Ta3Cu2Te7Pb (space group P-3m1) was studied in ML-r2SCAN+rVV10, where its cohesive energy with spin-orbit coupling equals 4.11 eV/atom. Cu3WSe5 (copper tungsten selenide) (space group P312) was studied in ML-r2SCAN+rVV10, where its cohesive energy with spin-orbit coupling equals 4.01 eV/atom. As2FeO8Ta (space group F222) was studied in ML-r2SCAN, where its cohesive energy with spin-orbit coupling equals 5.16 eV/atom. the Sr-Cu-Sn-Zn compound Sr2Cu4Sn3Zn (space group P-4m2) was studied in ML-r2SCAN, where its cohesive energy with spin-orbit coupling equals 3.27 eV/atom. Within ML-r2SCAN, Cu2Pd15PtVY2 (space group R3m) is found to have a cohesive energy with spin-orbit coupling of 4.57 eV/atom. the Mg-Au-Zn compound Mg3Au2Zn (space group Pmc2_1) was studied in ML-r2SCAN, where its cohesive energy with spin-orbit coupling equals 2.75 eV/atom. ZrRhPtZn (space group I-4m2) was studied in ML-r2SCAN, where its cohesive energy with spin-orbit coupling equals 5.27 eV/atom. the La-Pt-Au-Sn compound La2PtAuSn4 (space group Amm2) was studied in ML-r2SCAN, where its cohesive energy with spin-orbit coupling equals 4.41 eV/atom. Within ML-r2SCAN, Pt3MgB (space group C2/m) is found to have a cohesive energy with spin-orbit coupling of 5.20 eV/atom. Within ML-r2SCAN, YCrSb2 (yttrium chromium antimonide) (space group P4/nmm) is found to have a cohesive energy with spin-orbit coupling of 3.77 eV/atom. AuGaSi (gold gallium silicide) (space group C2/m) was studied in ML-r2SCAN, where its cohesive energy with spin-orbit coupling equals 3.72 eV/atom. H3NO4PbSi7 (space group Pc) was studied in ML-r2SCAN+rVV10, where its cohesive energy with spin-orbit coupling equals 4.98 eV/atom. the In-Au-Ga compound InAu5Ga4 (space group C2/m) was studied in ML-r2SCAN, where its cohesive energy with spin-orbit coupling equals 3.28 eV/atom. the Rb-Ga compound RbGa (space group P2_12_12_1) was studied in ML-r2SCAN+rVV10, where its cohesive energy with spin-orbit coupling equals 2.10 eV/atom. the Ta-Rh-Pd compound TaRhPd (space group P3m1) was studied in ML-r2SCAN, where its cohesive energy with spin-orbit coupling equals 6.11 eV/atom. Within ML-r2SCAN, Mg6Sc5Sn2MoPt8 (space group Cmc21) is found to have a cohesive energy with spin-orbit coupling of 4.72 eV/atom. Within ML-r2SCAN, the Mg-Sn compound Mg3Sn (space group Cmcm) is found to have a cohesive energy with spin-orbit coupling of 2.12 eV/atom. Within ML-r2SCAN+rVV10, Rb4NaAl2AgCl12 (space group Pnma) is found to have a cohesive energy with spin-orbit coupling of 3.55 eV/atom. LaMn4NaSiTe4 (space group P4/mmm) was studied in ML-r2SCAN+rVV10, where its cohesive energy with spin-orbit coupling equals 3.80 eV/atom. Ir2NbSe (space group P4/mmm) was studied in ML-r2SCAN, where its cohesive energy with spin-orbit coupling equals 5.86 eV/atom. Within ML-r2SCAN, ZrPdSi2 (zirconium palladium silicide) (space group P-6m2) is found to have a cohesive energy with spin-orbit coupling of 5.41 eV/atom. the Ti-Al-In-Mo compound Ti12AlInMo2 (space group Pmmm) was studied in ML-r2SCAN, where its cohesive energy with spin-orbit coupling equals 4.66 eV/atom. Y6Pd5Sb (yttrium palladium antimonide) (space group Immm) was studied in ML-r2SCAN, where its cohesive energy with spin-orbit coupling equals 4.84 eV/atom. the Zn-Ir compound ZnIr5 (space group Cm) was studied in ML-r2SCAN, where its cohesive energy with spin-orbit coupling equals 5.63 eV/atom.